Machine-learning estimates, not calculations

the ScAl₃(100) [Pm-3m]/PbBr₂(001) [Pnma] interface was studied in ML-predicted r2SCAN+rVV10 (remark: this method failed a lab check: work of separation), where its work of separation per unit area equals 0.74 J/m^2.

Within ML-predicted r2SCAN+rVV10, the CuAu(101) [P4/mmm]/HgIn(01-12) [R-3m] interface is found to have a work of separation per unit area of 1.74 J/m^2.

Imm2 Cu2GeTe3(101) on P63/mmc Pm(0001) was studied in ML-predicted r2SCAN+rVV10, where its work of separation per unit area equals 2.28 J/m^2.

Within ML-predicted r2SCAN+rVV10, Au(001) on SrO-ended SrTiO3(001) (cubic perovskite structure) (remark: this method failed a lab check: a work of adhesion's change between two substrates) is found to have an interface separation energy of 0.85 J/m^2.

Pnma TiSi(110) on P-4m2 CdZnTe2(100) [zincblende (110)] was studied in ML-predicted r2SCAN+rVV10 (remark: this method failed a lab check: work of separation), where its work of separation per unit area equals 0.91 J/m^2.

R-3m Pt2Te3(0001) on I4/mmm Ca4As2O(101) was studied in ML-predicted r2SCAN+rVV10 (remark: this method failed a lab check: work of separation), where its work of separation per unit area equals 0.61 J/m^2.

Fm-3m Cs2PtCl6(100) on P3221 SiO2(01-11) was studied in ML-predicted r2SCAN+rVV10, where its work of separation per unit area equals 0.18 J/m^2.

Within ML-predicted r2SCAN+rVV10, the RbHoO₂(10-11) [R-3m]/Nd₂O₂S(0001) [P-3m1] interface is found to have a work of separation per unit area of 0.87 J/m^2.